Estimates, from a fitted model

For each compound: ML-estimated heat of formation [eV/atom]; ML-estimated point of fusion [K]
Co(HS)2: -0.34 800
NiS₂O₅: -1.30 800
Ni₃S: -0.30 1200
La3CF5: -3.48 1700
WPb₅O₈: -1.49 1100
RbYbI₂O₅: -1.69 1100
SnC₁₀ [Im3̄]: 0.52 1600
CoV₀.₃P₀.₇O₅.₅H₄: -1.54 780